Approximate values: calculated results with some random noise added.

For Fm-3m PbSe(100) on Pn-3m SiC2N4(100), approximate r2SCAN+rVV10 with HSE06 band edges gives the valence band offset E_v(PbSe) − E_v(SiC₂N₄) as about 1.97 eV.
The table lists the approximate r2SCAN+rVV10 with HSE06 band edges valence band offset E_v(GaSb) − E_v(Ca₂SiO₄) for the GaSb(110)/Ca₂SiO₄(100) interface as 2.5 eV.
For the SrTiO₃(100)/SrCuAs(10-10) interface, approximate r2SCAN+rVV10 with HSE06 band edges gives the valence band offset E_v(SrTiO₃) − E_v(SrCuAs) as -2.9 eV.
For the Cu₂ZnSnS₄(100)/BaO(100) interface, the approximate r2SCAN+rVV10 with HSE06 band edges valence band offset E_v(Cu₂ZnSnS₄) − E_v(BaO) is 1.35 eV.
Entry for the orthorhombic SrZrO₃(010)/SrS(100) interface: approximate r2SCAN+rVV10 with HSE06 band edges valence band offset E_v(SrZrO₃) − E_v(SrS) = -1.27 eV.
If approximate r2SCAN+rVV10 with HSE06 band edges is used for the AlP(110)/BaWO₄(001) interface, the resulting valence band offset E_v(AlP) − E_v(BaWO₄) is about 3.5 eV.
